Pd and Mn on each other's sites in V2PdMn5 (space group I4/mmm) (charge: 0) was studied in ML-r2SCAN meta-GGA, where its site-exchange energy for two neighboring atoms equals 0.13 eV.
The Ru–Al exchange defect in orthorhombic Al1 Ru1 Sc1 (space group Pnma) (charge: 0) was studied in ML-r2SCAN meta-GGA, where its site-exchange energy for two neighboring atoms equals 1.52 eV.
The Sn–Ni exchange defect in orthorhombic Ni5 Sn3 (space group Pbam) (charge: 0) was studied in ML-r2SCAN meta-GGA, where its site-exchange energy for two neighboring atoms equals 1.86 eV.
Ni and Zn on each other's sites in ZnNi3 (space group Pm-3m) (charge: 0) was studied in ML-r2SCAN meta-GGA, where its site-exchange energy for two neighboring atoms equals 0.28 eV.
The Ga–Sc exchange defect in cubic Ga5 O12 Sc3 (space group Ia-3d) (charge: 0) was studied in ML-r2SCAN meta-GGA, where its site-exchange energy for two neighboring atoms equals 1.97 eV.
Within ML-r2SCAN meta-GGA, the Sb–S exchange defect in orthorhombic Ag1 Bi2 S5 Sb1 (space group Cmc21) (charge: 0) is found to have a site-exchange energy for two neighboring atoms of 1.64 eV.
C and K on each other's sites in KC3O3 (space group Cmmm) (charge: 0) was studied in ML-r2SCAN+U, where its site-exchange energy for two neighboring atoms equals 4.82 eV.
Within ML-r2SCAN meta-GGA, the Cu–Na exchange defect in monoclinic Cu3 Hf2 Na1 O6 (space group C2/m) (charge: 0) is found to have a site-exchange energy for two neighboring atoms of 0.94 eV.
The Fe–Ge exchange defect in tetragonal Fe4 Ge2 La1 (space group P42/mnm) (charge: 0) was studied in ML-r2SCAN meta-GGA, where its site-exchange energy for two neighboring atoms equals 1.29 eV.
Al and Mg on each other's sites in MgZrAl (space group P-62m) (charge: 0) was studied in ML-r2SCAN meta-GGA, where its site-exchange energy for two neighboring atoms equals 0.70 eV.
Within ML-r2SCAN meta-GGA, the vanadium–tantalum anti-site defect pair in tetragonal C4 Ta4 V1 (space group I4/m) (charge: 0) is found to have a site-exchange energy for two neighboring atoms of 0.45 eV.
The Nb–Mn exchange defect in monoclinic Mg2 Mn2 Nb1 O12 U1 Zn2 (space group Pm) (charge: 0) was studied in ML-r2SCAN meta-GGA, where its site-exchange energy for two neighboring atoms equals 0.04 eV.
Within ML-r2SCAN meta-GGA, the Ga–In exchange defect in tetragonal Ga2 In1 Rh2 (space group P42/mnm) (charge: 0) is found to have a site-exchange energy for two neighboring atoms of 0.55 eV.
Within ML-r2SCAN meta-GGA, the Fe–Ir exchange defect in tetragonal Fe1 Ir1 (space group P4/mmm) (charge: 0) is found to have a site-exchange energy for two neighboring atoms of 0.63 eV.
The Pd–S exchange defect in monoclinic Na2 O26 Pd1 S8 (space group P21/c) (charge: 0) was studied in ML-r2SCAN meta-GGA, where its site-exchange energy for two neighboring atoms equals 3.36 eV.
The Y–Zn exchange defect in spinel ZnY2Se4 (charge: 0) was studied in ML-r2SCAN meta-GGA, where its site-exchange energy for two neighboring atoms equals 1.59 eV.
Within ML-r2SCAN meta-GGA, Mn and Zr on each other's sites in Zr15Mn20Zn8Si12 (space group P-3m1) (charge: 0) is found to have a site-exchange energy for two neighboring atoms of 1.06 eV.
Within ML-r2SCAN meta-GGA, the Ti–Hf exchange defect in hexagonal Hf1 Si1 Ti1 (space group P-62m) (charge: 0) is found to have a site-exchange energy for two neighboring atoms of 0.69 eV.
The Sb–Ge exchange defect in rhombohedral Ge1 S4 Sb2 (space group R-3m) (charge: 0) was studied in ML-r2SCAN+rVV10, where its site-exchange energy for two neighboring atoms equals -0.02 eV.
Within ML-r2SCAN meta-GGA, the Cu–Mg exchange defect in orthorhombic Ca2 Cu9 Mg3 (space group C222) (charge: 0) is found to have a site-exchange energy for two neighboring atoms of 0.33 eV.
Within ML-r2SCAN+rVV10, the As–Sb exchange defect in monoclinic As3 Cd2 Mn2 Sb1 (space group C2) (charge: 0) is found to have a site-exchange energy for two neighboring atoms of -0.01 eV.
Within ML-r2SCAN meta-GGA, the Si–Ti exchange defect in D88 Ti5Si3 (charge: 0) is found to have a site-exchange energy for two neighboring atoms of 4.32 eV.
The silicon–vanadium anti-site defect pair in orthorhombic Si1 V4 Zn2 (space group Cmcm) (charge: 0) was studied in ML-r2SCAN meta-GGA, where its site-exchange energy for two neighboring atoms equals 1.86 eV.
Within ML-r2SCAN meta-GGA, the Zr–Sn exchange defect in orthorhombic O8 Sn1 Zr3 (space group Cmm2) (charge: 0) is found to have a site-exchange energy for two neighboring atoms of -0.21 eV.
The Cr–W exchange defect in tetragonal Cr2 H8 N8 W1 (space group I4/mcm) (charge: 0) was studied in ML-r2SCAN meta-GGA, where its site-exchange energy for two neighboring atoms equals 1.82 eV.
Si and Hf on each other's sites in HfSiO4 (space group F-43m) (charge: 0) was studied in ML-r2SCAN meta-GGA, where its site-exchange energy for two neighboring atoms equals 2.45 eV.
The Sc–Ni exchange defect in monoclinic Ni1 O3 Sc1 (space group P21/m) (charge: 0) was studied in ML-r2SCAN+U, where its site-exchange energy for two neighboring atoms equals 1.04 eV.
Al and Rh on each other's sites in AlRh (space group Pm-3m) (charge: 0) was studied in ML-r2SCAN meta-GGA, where its site-exchange energy for two neighboring atoms equals 4.11 eV.
Within ML-r2SCAN meta-GGA, B and Sc on each other's sites in Sc2BAs3O12 (space group P63/m) (charge: 0) is found to have a site-exchange energy for two neighboring atoms of 3.51 eV.
The Al–Nb exchange defect in cubic Al8 Nb5 (space group I-43m) (charge: 0) was studied in ML-r2SCAN meta-GGA, where its site-exchange energy for two neighboring atoms equals 1.38 eV.
Within ML-r2SCAN+rVV10, the Ga–In exchange defect in rhombohedral ordered In0.2Ga0.8As (space group R3m) (charge: 0) is found to have a site-exchange energy for two neighboring atoms of -0.27 eV.
Within ML-r2SCAN meta-GGA, Cu and Ge on each other's sites in TiCuGe (space group P-62m) (charge: 0) is found to have a site-exchange energy for two neighboring atoms of 1.21 eV.